Estimated by a model fitted to DFT

| compound | system | functional | defect-pair binding energy for Lu_Hf(-1) + Mg_Hf(+1) → Lu_Hf–Mg_Hf(0) [eV] |
|---|---|---|---|
| monoclinic HfO2 | Lu on Hf's site next to Mg on Hf's site | estimated HSE06 | 0.74 |